- Ag5Ga2 [C2/c], (110) surface: ML-r²SCAN E$_{vac}$ − E$_F$ 4.30 eV
- crystalline TaVN$_2$/a-HfSiO$_4$ interface, with 2 O/nm² at the interface: ML-r²SCAN (remark: a learned potential made the glass) unrelaxed W$_{sep}$ 2.20 J m-2
- orthorhombic B$_2$CoNb [Pnma, No. 62]: ML-r²SCAN predicted band gap E$_g$ 0.00 eV
- a-(SiO2)0.87(Ta2O5)0.102(Y2O3)0.028: ML-HSE (remark: a learned potential made the glass) predicted E$_g$ including tail states 5.35 eV
- orthorhombic As$_2$MgSi [C222, No. 21], Mg_Si + Si_Mg antisite pair, charge: 0: ML-r2SCAN+rVV10 formation energy of a close antisite pair 1.55 eV
- monoclinic Cs$_2$O$_7$P$_2$Tl$_2$ [C2/m, No. 12]: ML-HSE predicted band gap E$_g$ 4.54 eV
- orthorhombic Ga$_5$GeRh$_6$ (110) [Cmmm, No. 65]: ML-r²SCAN surface formation energy 1.28 J m-2
- single-layer zirconium trisulfide on a rhodium(100) electrode: ML-r2SCAN+rVV10 unrelaxed work of adhesion 3.62 J m-2